Surrogate-model predictions for real and hypothetical materials:

ML-r2SCAN+rVV10 run on W (110) on a TiB (101) substrate (remark: this method failed a lab check) finished: ideal work of separation (W_sep) = 4.96 J m-2
ML-r2SCAN+rVV10 run on Tl (0001) on a Ti-terminated Ti3SiC2 (0001) substrate (remark: this method failed a lab check) finished: ideal work of separation (W_sep) = 2.40 J m-2
ML-r2SCAN+rVV10 run on Cu (001) on a NiGe (111) substrate (remark: this method failed a lab check) finished: ideal work of separation (W_sep) = 2.77 J m-2
ML-r2SCAN+rVV10 run on Mg (0001) on a CaZrO3 (001) substrate (remark: this method failed a lab check) finished: ideal work of separation (W_sep) = 0.95 J m-2
ML-r2SCAN+rVV10 run on Ni (001) on an YAlO3 (100) substrate (remark: this method failed a lab check) finished: ideal work of separation (W_sep) = 1.74 J m-2
ML-r2SCAN+rVV10 run on RuAl (110) on a CaMoO4 (001) substrate (remark: this method failed a lab check) finished: ideal work of separation (W_sep) = 0.97 J m-2
ML-r2SCAN+rVV10 run on TiAl (101) on a Si-terminated W5Si3 (110) substrate (remark: this method failed a lab check) finished: ideal work of separation (W_sep) = 3.49 J m-2
ML-r2SCAN+rVV10 run on Pt (001) on a LiGaO2 (100) substrate (remark: this method failed a lab check) finished: ideal work of separation (W_sep) = 2.01 J m-2
ML-r2SCAN+rVV10 run on La (001) on a MoO2 (−101) substrate (remark: this method failed a lab check) finished: ideal work of separation (W_sep) = 2.95 J m-2
ML-r2SCAN+rVV10 run on W(110) on Ti-ended CaTiO3(010) (orthorhombic perovskite structure) (remark: this method failed a lab check) finished: ideal work of separation (W_sep) = 2.26 J m-2
ML-r2SCAN+rVV10 run on Ca (111) on a LiAlO2 (100) substrate (remark: this method failed a lab check) finished: ideal work of separation (W_sep) = 0.56 J m-2
ML-r2SCAN+rVV10 run on Bi (0001) on a LiYF4 (112) substrate (remark: this method failed a lab check) finished: ideal work of separation (W_sep) = 0.20 J m-2
ML-r2SCAN+rVV10 run on Zn (0001) on a Zr-terminated CaZrO3 (010) substrate (remark: this method failed a lab check) finished: ideal work of separation (W_sep) = 0.79 J m-2
ML-r2SCAN+rVV10 run on Na (110) on a MoO2 (100) substrate (remark: this method failed a lab check) finished: ideal work of separation (W_sep) = 1.42 J m-2
ML-r2SCAN+rVV10 run on Pt (001) on a brookite-structured TiO2 (001) substrate (remark: this method failed a lab check) finished: ideal work of separation (W_sep) = 1.30 J m-2
ML-r2SCAN+rVV10 run on Zr(0001) on WSi2(110) (molybdenum disilicide structure) (remark: this method failed a lab check) finished: ideal work of separation (W_sep) = 4.35 J m-2
ML-r2SCAN+rVV10 run on CoAl (110) on a Ni2Si (210) substrate (remark: this method failed a lab check) finished: ideal work of separation (W_sep) = 3.83 J m-2
ML-r2SCAN+rVV10 run on Zn(0001) on W2C(101) (ζ-Fe2N structure) (remark: this method failed a lab check) finished: ideal work of separation (W_sep) = 2.65 J m-2
ML-r2SCAN+rVV10 run on Re (0001) on a TiSi (210) substrate (remark: this method failed a lab check) finished: ideal work of separation (W_sep) = 4.21 J m-2
ML-r2SCAN+rVV10 run on Sc(0001) on TaN-ended TaN(0001) (ε-TaN structure) (remark: this method failed a lab check) finished: ideal work of separation (W_sep) = 5.15 J m-2
ML-r2SCAN+rVV10 run on Os (0001) on an YF3 (111) substrate (remark: this method failed a lab check) finished: ideal work of separation (W_sep) = 0.71 J m-2
ML-r2SCAN+rVV10 run on Pb (111) on an Al-terminated Ti3AlC2 (0001) substrate (remark: this method failed a lab check) finished: ideal work of separation (W_sep) = 1.28 J m-2
ML-r2SCAN+rVV10 run on Ir(111) on Hf-ended SrHfO3(101) (orthorhombic perovskite structure) (remark: this method failed a lab check) finished: ideal work of separation (W_sep) = 1.58 J m-2
ML-r2SCAN+rVV10 run on Ti (0001) on a TaSi2 (11−21) substrate (remark: this method failed a lab check) finished: ideal work of separation (W_sep) = 4.56 J m-2
ML-r2SCAN+rVV10 run on Pd (001) on a Ti2N (101) substrate (remark: this method failed a lab check) finished: ideal work of separation (W_sep) = 4.18 J m-2
ML-r2SCAN+rVV10 run on Ir(111) on MgB-ended MgB2(10−14) (aluminium diboride structure) (remark: this method failed a lab check) finished: ideal work of separation (W_sep) = 3.68 J m-2
ML-r2SCAN+rVV10 run on TiAl (101) on a HfGeO4 (001) substrate (remark: this method failed a lab check) finished: ideal work of separation (W_sep) = 2.20 J m-2
ML-r2SCAN+rVV10 run on Ti (0001) on a LaInO3 (100) substrate (remark: this method failed a lab check) finished: ideal work of separation (W_sep) = 4.06 J m-2
ML-r2SCAN+rVV10 run on Sn (100) on a SrF2 (111) substrate (remark: this method failed a lab check) finished: ideal work of separation (W_sep) = 0.30 J m-2
ML-r2SCAN+rVV10 run on Cu (111) on a TiC (001) substrate (remark: this method failed a lab check) finished: ideal work of separation (W_sep) = 2.54 J m-2
ML-r2SCAN+rVV10 run on CuZn (110) on an AlF3 (10−10) substrate (remark: this method failed a lab check) finished: ideal work of separation (W_sep) = 0.21 J m-2
ML-r2SCAN+rVV10 run on Cu3Au (111) on a diamond-structured C (111) substrate (remark: this method failed a lab check) finished: ideal work of separation (W_sep) = 1.20 J m-2